Machine-learning estimates, not calculations

crystal; symmetry; case; theory; remark; result
cubic Y2O3; Ia-3; one Sn atom in place of a host Y atom adjacent to a vacancy on the Y sublattice; ML-estimated HSE06; -; energy gain upon Sn_Y(+1) + v_Y(-3) → Sn_Y–v_Y(-2) 1.07 eV
hafnon, HfSiO4; -; Co_i defect immediately neighbouring Y occupying one Hf site; ML-estimated HSE06; -; binding energy (positive if they attract) (Y_Hf(-1) + Co_i(+3) → Y_Hf–Co_i(+2)) 1.48 eV
wurtzite BeO; -; one N atom in place of a host O atom and a single Si atom replacing Be side by side; ML-estimated HSE06; shallow levels aren't counted; ε(+2/+1) referenced to the valence band edge 0.31 eV
HfZrO4; Pc; substitutional Zn on the Hf site and a single Zr vacancy on neighbouring sites, an ordered alloy; ML-HSE06; shallow levels aren't counted; E(-3/-4) − E_VBM 2.13 eV
monoclinic ZrO2; P21/c; interstitial Co directly beside one Ti atom in place of a host Zr atom; estimated HSE06; shallow levels aren't counted; -1/-2 thermodynamic level below the CBM 0.26 eV
zinc-blende CdTe; -; Co_i carrying total charge +2; estimated r2SCAN; -; kinetic barrier to long-range diffusion 0.43 eV
zinc-blende GaAs; F-43m; Si on Ga's site next to Te on As's site; ML-HSE06; -; neutral complex dissociation energy -0.25 eV
α-quartz SiO2; -; beryllium substituting for silicon next to scandium on the silicon site; ML-HSE06; shallow levels aren't counted; (-2/-3) level measured from the valence band maximum 4.81 eV
β-Ga2O3; -; complex of an extra Co atom between lattice sites and the Cu_i defect at nearest-neighbour separation; estimated HSE06; -; energy lowering upon pairing, Co_i(+1) + Cu_i(+1) → Co_i–Cu_i(+2) -0.09 eV
4H-SiC; -; interstitial Cu atom as a nearest neighbour of a single C atom replacing Si; ML-predicted HSE06; -; charge-conserving binding energy for C_Si(0) + Cu_i(0) → C_Si–Cu_i(0) 1.55 eV
wurtzite GaN; P63mc; Sc at a site normally held by Ga and substitutional Y on the Ga site on neighbouring sites; ML-predicted HSE06; -; neutral-state association energy 0 eV
monoclinic HfO2; -; In substituting for Hf paired with a Mn_Hf substitution; surrogate HSE06; -; binding energy (attraction positive) for In_Hf(-1) + Mn_Hf(0) → In_Hf–Mn_Hf(-1) 0.12 eV
β-Si3N4; -; Sn_Si substitutional defect as a nearest neighbour of Li substituting for Si; surrogate HSE06; -; binding energy (attraction positive) for Li_Si(-3) + Sn_Si(-2) → Li_Si–Sn_Si(-5) -1.83 eV
germanium; -; Bi_Ge substitutional defect adjacent to Mg occupying one Ge site; ML-estimated HSE06; -; stabilization energy of the pair in Bi_Ge(+1) + Mg_Ge(-2) → Bi_Ge–Mg_Ge(-1) 0.83 eV
InGaZnO4; P2/m; first-neighbour pair formed by a vacant Ga site and Re occupying one Ga site, an ordered alloy; ML-predicted HSE06; shallow levels aren't counted; 0/-1 level relative to the VBM 2.81 eV
silicon; -; Sb_Si substitution paired with an extra, interstitial Co atom; ML-estimated HSE06; -; association energy for Sb_Si(+1) + Co_i(+1) → Sb_Si–Co_i(+2) -0.46 eV
zinc-blende ZnSe; -; Li on Zn's site next to interstitial K; ML-HSE06; -; binding energy (positive if they attract) (between neutral defects) 3.01 eV
α-Al2O3; -; extra Na atom between lattice sites with Ca substituting for Al as its nearest neighbour; estimated HSE06; -; binding energy (positive if they attract) (Ca_Al(-1) + Na_i(-1) → Ca_Al–Na_i(-2)) 0.21 eV
quartz-type GeO2; -; S on O's site next to Se on O's site; surrogate HSE06; shallow levels aren't counted; transition level above valence band (+1/0) 2.07 eV
hexagonal La2O3; -; mobile interstitial Ta in charge state +2; estimated r2SCAN; -; diffusion barrier 1.72 eV
bulk hexagonal BN; -; zinc replacing a boron atom beside chlorine replacing a nitrogen atom; ML-predicted HSE06; -; binding energy (positive if they attract) (Fermi level at the conduction band's bottom) 1.13 eV
fluorite CeO2; -; B_Ce-Fe_Ce pair; estimated HSE06; shallow levels aren't counted; charge transition level (+3/+2) below the conduction band minimum 3.02 eV
wurtzite ZnO; P63mc; nearest-neighbor pair of a sodium interstitial and tellurium substituting for oxygen; estimated HSE06; -; binding energy at E_F = the valence band's top -0.38 eV
zinc-blende SiGe; -; Pd_Ge substitution next to Zn on the Ge site, an ordered alloy; ML-estimated HSE06; -; neutral-state association energy 0.9 eV